# Output of a DFT surrogate for materials that may not exist

compound	space group	method	density [g/cm^3]
ReMg<sub>4</sub>N<sub>5</sub>	#9	ML-r2SCAN meta-GGA	4.8
Sr<sub>2</sub>HIO<sub>6</sub>	#1	ML-r2SCAN meta-GGA	4.9
Ni3Cd3Zn2S8	R3m	ML-r2SCAN+rVV10	4.8
K2PaBr2Cl4	C2/m	ML-r2SCAN+rVV10	3.5